A fitted model's guesses for real and hypothetical materials.

ML-r2SCAN+rVV10 run on La3SbAs2 (space group Immm) (remark: probably metallic, and in good metals electrons carry most of the heat) finished: glass limit of κ_lat = 0.535 W/m·K
ML-r2SCAN meta-GGA run on HoInO3 (space group P2/c) finished: glass limit of κ_lat = 1.06 W/m·K
ML-r2SCAN meta-GGA run on IrAgIn4 (space group I4/mcm) (remark: probably metallic, and in good metals electrons carry most of the heat) finished: glass limit of κ_lat = 0.459 W/m·K
ML-r2SCAN meta-GGA run on ZrScZn4Al2 (space group R-3m) (remark: probably metallic, and in good metals electrons carry most of the heat) finished: glass limit of κ_lat = 1.05 W/m·K
ML-r2SCAN+rVV10 run on InBi3 (space group Pm-3m) (remark: probably metallic, and in good metals electrons carry most of the heat) finished: glass limit of κ_lat = 0.242 W/m·K
ML-r2SCAN meta-GGA run on Sr2In6SnB (space group R-3m) (remark: probably metallic, and in good metals electrons carry most of the heat) finished: glass limit of κ_lat = 0.433 W/m·K
ML-r2SCAN meta-GGA run on Y3Rh7Se2 (space group R-3m) (remark: probably metallic, and in good metals electrons carry most of the heat) finished: glass limit of κ_lat = 0.819 W/m·K
ML-r2SCAN meta-GGA run on TlCrPa2O8 (space group Cmmm) finished: glass limit of κ_lat = 1.08 W/m·K